| Formula | Space group | Case | Theory | Remark | Result |
|---|---|---|---|---|---|
| Sn5AsPO10 | C2/c | - | ML-r²SCAN | - | hole mass 2.90 m_e |
| intermetallic Th2Ti3Al(02-21) surface | R-3m | - | ML-r²SCAN | - | surface energy 1.50 J/m² |
| Cs2ThO3 | C2/m | - | ML-r²SCAN | - | bulk modulus 57 GPa |
| Rh5Ga5Sb | P3m1 | - | ML-r²SCAN | - | estimated band gap 0.00 eV |
| Cu2Be4O5 (copper beryllium oxide) | C2 | - | ML-r²SCAN+U | - | mean electron mass 0.82 electron masses |
| HgMgTe (Hg content 68.75%)/MgTe interface, coherently strained to (001)-oriented CdTe | - | - | ML-HSE06+SOC | this method failed a lab check | hole barrier from the first layer into the second 0.82 eV |
| CsLaF3 (cesium lanthanum fluoride) | P63/mmc | - | ML-HSE06 | - | estimated band gap 0.00 eV |
| amorphous La0.48Ta0.26Si0.26O0.96N0.62 | - | - | ML-HSE06 | a learned potential made the glass | estimated gap with tail states 3.76 eV |
| CaV2Cl6 (calcium vanadium chloride) | C2/m | - | ML-r²SCAN+U+rVV10 | - | estimated band gap 3.23 eV |
| film of crystalline Zr3WC4 on a-Al2O3 | - | - | ML-r²SCAN | a learned potential made the glass; this method failed a lab check | effective work function 3.83 eV |
| amorphous SiO2–La2O3 (77.3 mol% SiO2, 22.7 mol% La2O3) | - | - | ML-r²SCAN | a learned potential made the glass | formation energy -3.24 eV/atom |
| Sn3Ta5O15 (tin tantalum oxide) | Cm | - | ML-HSE06 | - | estimated band gap 0.14 eV |
| LaScO3/PbSnO3 interface, coherently strained to (001)-oriented LaScO3 | - | - | an ML model of a dielectric-dependent hybrid+SOC | this method failed a lab check | hole barrier from the first layer into the second -0.59 eV |
| YGaS3 (yttrium gallium sulfide) | Pnma | - | ML-r²SCAN+rVV10 | - | shear modulus 28.8 GPa |
| Sc15Co4Ir6Pt5 | P3 | (0001) surface | ML-r²SCAN | - | adsorption energy of O by r2SCAN -1.99 eV |
| La2AlTe | Cmcm | neutral Al vacancy, Al-rich | ML-r²SCAN+rVV10 | - | defect formation energy 2.08 eV |
| amorphous B2O3–SiO2 (49.3 mol% B2O3, 50.7 mol% SiO2) | - | - | ML-r²SCAN with HSE06's shift | a learned potential made the glass; this method failed a lab check | estimated Tauc gap 8.12 eV |
| β-Al1.5In0.25Ga0.25O3/β-Al0.5In0.5GaO3 interface, coherently strained to (−201)-oriented β-Ga2O3 | - | - | an ML model of a dielectric-dependent hybrid+SOC | this method failed a lab check | electron barrier from the first layer into the second -0.89 eV |
| ZrRh3 on CdSe(000-1) | - | - | ML-r²SCAN with HSE06 band edges | this method failed a lab check | electron barrier 0.11 eV |
| intermetallic RbBa3PbGd | Pmc21 | - | ML-r²SCAN+rVV10 | - | shear modulus 7.2 GPa |
| amorphous Zr32N44H24 at 2.081 g/cm³ | - | - | ML-r²SCAN+rVV10 | a learned potential made the glass | formation energy -1.49 eV/atom |
| amorphous Al2O3–TeO2–Ta2O5 (43.5 mol% Al2O3, 38.7 mol% TeO2, 17.7 mol% Ta2O5) | - | - | ML-r²SCAN | a learned potential made the glass | estimated gap with tail states 3.24 eV |
| ScMnTeO6 | P-31c | - | ML-r²SCAN+U and HSE06 | - | static permittivity 15.2 |
| HgSc5Cr5F30 (mercury scandium chromium fluoride) | Amm2 | - | ML-r²SCAN+U | - | shear modulus 42.4 GPa |